## Fe₄YbVO₇ (space group P2₁)
ML-r2SCAN+U shifted to the HSE06 gap results
photon energy hν at the 10 per micron onset of direct absorption: 1.98 eV

## C16H8O2 (space group P-1)
ML-r2SCAN+rVV10 shifted to the HSE06 gap results
photon energy hν at the 10 per micron onset of direct absorption: 3.06 eV

## C₄H₈I₂O₅ (space group Pnma)
ML-r2SCAN+rVV10 shifted to the HSE06 gap results
photon energy hν at the 10 per micron onset of direct absorption: 4.77 eV

## Si₂Sb₂H₇ (space group P1̄)
ML-r2SCAN shifted to the HSE06 gap results
photon energy hν at the 10 per micron onset of direct absorption: 2.74 eV